Machine-learning estimates for real and hypothetical materials (not simulated directly):

BiZnO3 (Pnma) was studied in ML-r²SCAN+U, where its F_vib(600 K) equals -95 meV per atom.
ZnGa2Te4 (I-4) was studied in ML-r²SCAN+rVV10, where its F_vib(600 K) equals -205 meV per atom.
Within ML-r²SCAN+rVV10, Ba2Zr6BI17 (I4/m) is found to have a F_vib(600 K) of -234 meV per atom.
Within ML-r²SCAN+U, WSiO4 (C2) is found to have a F_vib(600 K) of -3 meV per atom.
Hf4C3Sb (P6_3/mmc) was studied in ML-r2SCAN, where its F_vib(600 K) equals -93 meV per atom.
SrCN2H (Pbcm) was studied in ML-r2SCAN, where its F_vib(600 K) equals 22 meV per atom.
Within ML-r2SCAN, KIO4 (Pnma) is found to have a F_vib(600 K) of -102 meV per atom.
Within ML-r2SCAN, Sr4RuO6 (R-3c) is found to have a F_vib(600 K) of -86 meV per atom.